# Properties predicted by machine learning for materials that may not exist (not calculations)

ML-r2SCAN+rVV10 predicts that amorphous Si45Ga33Zn22 oxide (remark: a learned potential made the glass) has a gravimetric density of 3.64 g cm⁻³.